Surrogate-model predictions

{"formula": "Pnma SrCaGe(100) on top of P-3m1 Sm2O2S(0001)", "xc": "ML-predicted r2SCAN+rVV10", "ideal work of separation [J/m²]": 0.71}
{"formula": "Fm-3m Pd(100) on top of P-43m Cu3TaS4(100)", "xc": "ML-predicted r2SCAN+rVV10", "remark": "this method failed a lab check: work of separation", "ideal work of separation [J/m²]": 1.62}
{"formula": "Pnma Ni2Ge(001) on Pm-3m ZrIr3(100)", "xc": "ML-predicted r2SCAN+rVV10", "ideal work of separation [J/m²]": 4.47}
{"formula": "P6/mmm LaZn5(10-10) on P6/mmm MgB2(0001)", "xc": "ML-predicted r2SCAN+rVV10", "ideal work of separation [J/m²]": 4.03}
{"formula": "P4/mbm V3B2(110) on Pnma BaCu2S2(001)", "xc": "ML-predicted r2SCAN+rVV10", "remark": "this method failed a lab check: work of separation", "ideal work of separation [J/m²]": 3.93}
{"formula": "Pm-3m LaSn3(100) on top of C2/c Y2GeO5(10-1)", "xc": "ML-predicted r2SCAN+rVV10", "remark": "this method failed a lab check: work of separation", "ideal work of separation [J/m²]": 1.46}
{"formula": "P6_3mc CuI(11-20) on top of Fm-3m KI(100)", "xc": "ML-predicted r2SCAN+rVV10", "ideal work of separation [J/m²]": 0.21}
{"formula": "P6_3/mmc Tm(0001) on top of I4_1/amd LuVO4(100)", "xc": "ML-predicted r2SCAN+rVV10", "remark": "this method failed a lab check: work of separation", "ideal work of separation [J/m²]": 2.59}
{"formula": "Pbcn W2C(010) on top of C2/m TaAs2(20-1)", "xc": "ML-predicted r2SCAN+rVV10", "ideal work of separation [J/m²]": 3.37}
{"formula": "Fm-3m CaO(100) on R-3m BaTiF6(11-20)", "xc": "ML-predicted r2SCAN+rVV10", "ideal work of separation [J/m²]": 0.51}
{"formula": "Im-3m Ta(100) on Cmc21 MoP2(021)", "xc": "ML-predicted r2SCAN+rVV10", "ideal work of separation [J/m²]": 4.16}
{"formula": "Fm-3m NaI(100) on I-43m Ca4Al6O13(100)", "xc": "ML-predicted r2SCAN+rVV10", "ideal work of separation [J/m²]": 0.61}
{"formula": "Pm-3m NdCd(100) on top of C2/m Ni3Sn4(001)", "xc": "ML-predicted r2SCAN+rVV10", "ideal work of separation [J/m²]": 2.61}
{"formula": "Fm-3m Pt(111) on top of R-3c InBO3(10-11)", "xc": "ML-predicted r2SCAN+rVV10", "remark": "this method failed a lab check: work of separation", "ideal work of separation [J/m²]": 1.19}
{"formula": "P21/m Ta2Se3(10-1) on P4132 Nb3Al2C(110)", "xc": "ML-predicted r2SCAN+rVV10", "ideal work of separation [J/m²]": 1.58}
{"formula": "Fm-3m ZrN(100) on Pm-3m RbAu(110)", "xc": "ML-predicted r2SCAN+rVV10", "remark": "this method failed a lab check: work of separation", "ideal work of separation [J/m²]": 0.85}
{"formula": "Pm-3m ScPt(110) on top of P2_13 PdGa(110)", "xc": "ML-predicted r2SCAN+rVV10", "ideal work of separation [J/m²]": 2.71}
{"formula": "Cmcm CaAg(111) on Im-3m W(100)", "xc": "ML-predicted r2SCAN+rVV10", "ideal work of separation [J/m²]": 2.44}
{"formula": "P2_13 CoSi(111) on top of R-3m RbNdO2(0001)", "xc": "ML-predicted r2SCAN+rVV10", "remark": "this method failed a lab check: work of separation", "ideal work of separation [J/m²]": 0.69}
{"formula": "P6_3/mmc TiSe(10-10) on top of Pm-3m RuAl(100)", "xc": "ML-predicted r2SCAN+rVV10", "ideal work of separation [J/m²]": 4.12}
{"formula": "Fd-3m TiW(100) [bcc (100)] on top of Fm-3m NiSi2(110)", "xc": "ML-predicted r2SCAN+rVV10", "ideal work of separation [J/m²]": 3.86}
{"formula": "Cmcm CrB(111) on top of P-3m1 La2O2Se(0001)", "xc": "ML-predicted r2SCAN+rVV10", "remark": "this method failed a lab check: work of separation", "ideal work of separation [J/m²]": 1.21}
{"formula": "Pm-3n Nb3Sn(100) on top of P6_3/mcm Hf5Ge3(10-10)", "xc": "ML-predicted r2SCAN+rVV10", "ideal work of separation [J/m²]": 3.74}
{"formula": "Fm-3m Cu(111) on top of Pm-3n V3Ge(110)", "xc": "ML-predicted r2SCAN+rVV10", "ideal work of separation [J/m²]": 3.97}
{"formula": "Pm-3m BaNbO3(110) on top of Fm-3m Rh(110)", "xc": "ML-predicted r2SCAN+rVV10", "ideal work of separation [J/m²]": 2.04}
{"formula": "La(001) on ZrO2(001) (baddeleyite structure)", "xc": "ML-predicted r2SCAN+rVV10", "remark": "this method failed a lab check: a work of adhesion's change between two substrates", "ideal work of separation [J/m²]": 1.94}
{"formula": "Immm LiC(101) on top of P-4m2 Si3Ge(110) [diamond structure (100)]", "xc": "ML-predicted r2SCAN+rVV10", "ideal work of separation [J/m²]": 0.48}
{"formula": "Fm-3m Au(111) on C2/m Ni3Sn4(001)", "xc": "ML-predicted r2SCAN+rVV10", "ideal work of separation [J/m²]": 2.1}
{"formula": "Pd(111) on TiC(001) (rock salt structure)", "xc": "ML-predicted r2SCAN+rVV10", "remark": "this method has passed no lab check, and failed one on pairs that react", "ideal work of separation [J/m²]": 3.02}
{"formula": "I4_1/amd WB(112) on top of Fm-3m HoTe(100)", "xc": "ML-predicted r2SCAN+rVV10", "ideal work of separation [J/m²]": 2.16}
{"formula": "Pm-3m TiRe(110) on top of Pm-3m SrHg(110)", "xc": "ML-predicted r2SCAN+rVV10", "ideal work of separation [J/m²]": 2.34}
{"formula": "P4/mmm TiAl(001) on P-6m2 MoC(10-10)", "xc": "ML-predicted r2SCAN+rVV10", "ideal work of separation [J/m²]": 6.96}